Estimated by a model fitted to DFT

monoclinic HfO2 [P21/c], La replacing a Hf atom beside In at a Hf site
functional: estimated HSE06
binding energy (attraction positive) for In_Hf(0) + La_Hf(0) → In_Hf–La_Hf(0): 1.25 eV